Surrogate-model predictions for known or invented materials (not first-principles results):

compound  space group  theory  result
Al6Ho8Pd2ThY2  Pnma  ML-DFT-r2SCAN  ωp 1.64 eV
MgNi2Zn3  P6/mmm  ML-DFT-r2SCAN  ωp 5.34 eV
Sr2Cu2BiSi  P-6m2  ML-DFT-r2SCAN  ωp 3.44 eV
Al4Gd  Imma  ML-DFT-r2SCAN  plasma energy ħω_p (r2SCAN) 3.48 eV
Ag2Mg8Sn  Imm2  ML-DFT-r2SCAN  ωp 4.95 eV
S2Te3Y6  R-3m  ML-r2SCAN+rVV10  ωp 2.18 eV
Y2RhPd5  Pbam  ML-DFT-r2SCAN  ωp 4.21 eV
Ag2Pt2Zr  Immm  ML-DFT-r2SCAN  ωp 4.98 eV